{"formula": "La3N2F3", "sg": "C2/m", "xc": "ML-r2SCANh", "remark": "without LO-TO splitting", "highest Γ-point phonon frequency [cm^-1]": 579}
{"formula": "monolayer GaTe on Zn(10-10)", "xc": "ML-r2SCAN+rVV10", "work per unit area to rigidly separate the interface [J/m2]": 0.3}
{"formula": "amorphous In22As12Te66", "xc": "ML-r2SCAN+rVV10", "remark": "a learned potential made the glass", "Young's modulus of elasticity [GPa]": 23}
{"formula": "orthorhombic BaPd(010) on top of cubic GeTe(110), coincidence cell 4", "xc": "ML-r2SCAN+rVV10 with HSE06 band edges", "remark": "this method failed a lab check", "φBn [eV]": 0.2}
{"formula": "Si0.75Ge0.125Sn0.125/GaAs heterojunction grown on Ge(110)", "xc": "ML-HSE06+SOC", "remark": "this method failed a lab check", "conduction band discontinuity ΔEc (positive if higher in GaAs) [eV]": 0.2}
{"formula": "Ag(111)–monolayer SnSe interface", "xc": "ML-r2SCAN+rVV10 with HSE06 band edges", "remark": "this method failed a lab check", "φBn [eV]": 0.7}
{"formula": "trimolybdenum silicide(211) surface", "sg": "Pm-3n", "xc": "ML-PBEsol", "vacuum work function [eV]": 4.4}
{"formula": "Hf2Ga3/InP(110)", "xc": "ML-r2SCAN with HSE06 band edges", "remark": "this method failed a lab check", "φBn [eV]": 0.3}
{"formula": "Ru17Al12", "sg": "I-43m", "case": "(100) surface", "xc": "ML-r2SCAN", "vacuum work function [eV]": 4.5}
{"formula": "Ge4Ga3Al", "sg": "Pmm2", "xc": "ML-r2SCAN", "ħω_p [eV]": 3.6}
{"formula": "C8H6BrN3O2", "sg": "P-1", "xc": "ML-r2SCAN+rVV10", "average electron effective mass [m_e]": 6}
{"formula": "Sc2AgAuSn2", "sg": "Pm", "xc": "ML-r2SCAN", "E_f [eV per atom]": -0.7}
{"formula": "Hf12.1Si10.3Al8.4Ta5.9O46.3N17.1 glass", "xc": "ML-r2SCAN+rVV10", "remark": "a learned potential made the glass", "Young's modulus of elasticity [GPa]": 139}
{"formula": "Al17.9Ta11Hf5.5O65.5 glass", "xc": "ML-r2SCAN with HSE06's shift", "remark": "a learned potential made the glass; this method failed a lab check", "estimated Tauc-plot optical bandgap [eV]": 5.0}
{"formula": "RaMo2Br2N2F10(010) surface", "sg": "C2/c", "xc": "ML-r2SCAN", "specific surface energy [J/m2]": 0.1}
{"formula": "NaPrGeO4", "sg": "Pnma", "xc": "ML-HSE06", "high-frequency dielectric constant ε∞": 3.0}
{"formula": "Ca4ZrO6", "sg": "R-3c", "xc": "ML-r2SCAN, quasi-harmonic to first order", "mean linear thermal expansion coefficient at room temperature from r2SCAN [10⁻⁶/K]": 14}
{"formula": "CuTa16Mo7O48", "sg": "C2/m", "case": "(11-2) surface, from the bulk band edges", "xc": "ML-HSE06", "VBM depth below vacuum [eV]": 4.9}
{"formula": "wurtz-stannite Ag2CdSiS4", "case": "calculated at 300 K", "xc": "ML-r2SCAN", "κ_lat without phonon-isotope scattering [W/mK]": 0.7}
{"formula": "La5Ti4AlMoSe8", "sg": "C2/m", "xc": "ML-r2SCAN", "electron-phonon resistivity at 300 K [μΩ-cm]": 131}
{"formula": "β-Al0.5Ga1.5O3/β-Al1.5In0.5O3 on β-In0.5Ga1.5O3(−201)", "xc": "an ML model of a dielectric-dependent hybrid+SOC", "remark": "this method failed a lab check", "conduction band discontinuity ΔEc (positive if higher in β-Al1.5In0.5O3) [eV]": 0.8}
{"formula": "HgV4O10", "sg": "Amm2", "xc": "ML-r2SCAN+U", "hole eff. mass [m_e]": 5}
{"formula": "amorphous N50Sc34Mg16 oxide", "xc": "ML-r2SCAN+rVV10", "remark": "a learned potential made the glass", "E_form [eV per atom]": -2.3}
{"formula": "BaScO(BO3)", "sg": "Pnma", "case": "vacancy-mediated Ba self-diffusion, ion charge: 2, path: the easiest", "xc": "ML-HSE06 on a learned potential's paths", "E_mig [eV]": 1.7}